| formula | space group | method | electron-phonon resistivity at 300 K [μΩ cm] |
|---|---|---|---|
| Mn₅Ni₂Nb₅ | Pccm, no. 49 | ML-PBEsol | 93 |
| AgBaO₂ | P4/mmm, no. 123 | ML-PBEsol | 17.4 |
| Th4Al3 | I-43d | ML-r2SCAN | 122 |
| NbNiPd2 | I4/mmm | ML-PBEsol | 12.4 |
| Zn₂La₄N | C2/m, no. 12 | ML-r2SCAN | 165 |
| BeV10CoRh9 | P4/mmm | ML-r2SCAN | 31.2 |
| Zn8Co | I4/mmm | ML-PBEsol | 12.3 |
| Mn2Al6Ge3SbRh12 | Pm | ML-PBEsol | 28.2 |
| RuSn₂Cu₂Zn₇Er | P3m1, no. 156 | ML-r2SCAN | 31.7 |
| GaZn₃ | Fm3̄m, no. 225 | ML-PBEsol | 6.9 |
| SiGeAs₂S₂ | P4/mmm, no. 123 | ML-r2SCAN | 27.0 |
| Zn₂Ba | P3̄m1, no. 164 | ML-PBEsol + spin-orbit coupling | 59 |